Estimates, from a fitted model

ML-estimated band-gap energy [eV]:
GaSnTe3: 0.82
BaLi2SnTe4: 1.14
Tb2NbAg3Te8O23: 3.08
Cs2Cr0.62AgSb0.38Br6: 1.87
Pr0.98Gd0.02In3Se6: 1.01
Gd2N0.7Cl3O0.3: 4.39
SrZn2AlN3: 2.48
MoO1.16Se0.84: 1.42
AlCu0.99Ag0.01Te2 (I-42d): 2.17
KHfAgS3: 2.02
CsCl0.92F0.08: 8.03
Y3B(PBr)3 (P-1): 1.75
Ca3I3N: 3.24
K2Ga2In2O7: 3.41
Ag2S3Mo3O16: 2.74
Sm3Os0.6Ru0.4O7: 1.19